Task: estimate the ML-r2SCAN with HSE06's shift result for amorphous B47Zr27Si26 oxide (remark: a learned potential made the glass; this method failed a lab check).
Answer: estimated Eg (Tauc) 5.80 eV

Q: What does ML-r2SCAN with HSE06's shift give for Al0.54Ta0.42Ti0.04O1.94 glass (remark: a learned potential made the glass; this method failed a lab check)?
A: The estimated Eg (Tauc) is 4.70 eV.

Task: estimate the ML-r2SCAN with HSE06's shift result for ZrHfGeOx glass (Zr:Hf:Ge = 55:24:21) (remark: a learned potential made the glass; this method failed a lab check).
Answer: estimated Eg (Tauc) 5.20 eV

Q: What does ML-r2SCAN with HSE06's shift give for Ca0.82Ti0.1Al0.08Ox glass (remark: a learned potential made the glass; this method failed a lab check)?
A: The estimated Eg (Tauc) is 4.58 eV.